Machine-learning estimates, not calculations

estimated r2SCAN+rVV10 run on Tl(0001) on β-NaFeO2-structured MgSiN2(100) (remark: this method failed its lab check) finished: interfacial cleavage energy = 0.91 J/m²
estimated r2SCAN+rVV10 run on Sr2NBr(10-14) [R-3m]/CaCrO4(100) [I41/amd] interface finished: work of separation (WoS) = 0.68 J/m²
estimated r2SCAN+rVV10 run on Pt3Sn(111) on β-NaFeO2-structured LiGaO2(010) (remark: this method failed a lab check: a work of adhesion's change between two substrates) finished: interfacial cleavage energy = 1.41 J/m²
estimated r2SCAN+rVV10 run on Ir4Si5(100) [P21/m]/NbN(100) [Fm-3m] interface finished: work of separation (WoS) = 2.2 J/m²
estimated r2SCAN+rVV10 run on Al(001) on bixbyite-structured Y2O3(110) (remark: this method failed a lab check: a work of adhesion's change between two substrates) finished: interfacial cleavage energy = 1.27 J/m²
estimated r2SCAN+rVV10 run on Pd(111) [Fm-3m]/MoO2(010) [P21/c] interface finished: work of separation (WoS) = 1.75 J/m²
estimated r2SCAN+rVV10 run on Fm-3m Au(110) on Fddd Sc2Te3(001) (remark: this method failed a lab check: work of separation) finished: work of separation (WoS) = 1.24 J/m²
estimated r2SCAN+rVV10 run on Pa-3 PdSb2(100) on Pm-3m BaSnO3(100) (remark: this method failed a lab check: work of separation) finished: work of separation (WoS) = 0.9 J/m²
estimated r2SCAN+rVV10 run on ZrRu(100) [Pm-3m]/Cu3Sn(100) [Pmmn] interface finished: work of separation (WoS) = 3.38 J/m²
estimated r2SCAN+rVV10 run on P6/mmm AlB2(0001) on R-3m KSmS2(0001) (remark: this method failed a lab check: work of separation) finished: work of separation (WoS) = 0.33 J/m²
estimated r2SCAN+rVV10 run on Cr5B3(001) [I4/mcm]/ZrAl3(001) [I4/mmm] interface finished: work of separation (WoS) = 5.25 J/m²
estimated r2SCAN+rVV10 run on Ge(100) [Fd-3m]/CaF2(110) [Fm-3m] interface finished: work of separation (WoS) = 0.5 J/m²
estimated r2SCAN+rVV10 run on YCuS2(001) [Pnma]/GaAs(111)B [F-43m] interface finished: work of separation (WoS) = 0.71 J/m²
estimated r2SCAN+rVV10 run on Zr(10-11) [P63/mmc]/PtSi(100) [Pnma] interface finished: work of separation (WoS) = 4.23 J/m²
estimated r2SCAN+rVV10 run on Im-3m Cs(100) on Fm-3m Th(100) finished: work of separation (WoS) = 0.44 J/m²
estimated r2SCAN+rVV10 run on GaF3(0001) [R-3c]/MoTe2(0001) [P63/mmc] interface finished: work of separation (WoS) = 0.19 J/m²